Estimated by a model fitted to DFT

Calculations on niobium(110)/α-silicon nitride-structured silicon nitride (0001) with ML-estimated r²SCAN+rVV10 (remark: this method failed its lab check) yield an interfacial cleavage energy of 2.99 J m⁻².